| Crystal | Space group | Method | Result |
|---|---|---|---|
| TiNbPt$_{6}$ | P4/mmm, No. 123 | ML-r²SCAN | dip reflectivity R$_{dip}$ 55.9 % |
| Ba$_{2}$CdSe$_{2}$Br$_{2}$ | C2/m, No. 12 | ML-r2SCAN+rVV10 shifted to the HSE06 gap | n at 589 nm 2.22 |
| BeGeSb$_{2}$ | I$\bar{4}$2d, No. 122 | ML-r2SCAN+rVV10 | stiffness coefficient c$_{66}$ 50.9 GPa |
| Sc$_{2}$PO$_{4}$(AsO$_{4}$) | I$\bar{4}$m2, No. 119 | ML-r²SCAN | maximum piezoelectric coupling k² for the thickness mode 0.40 % |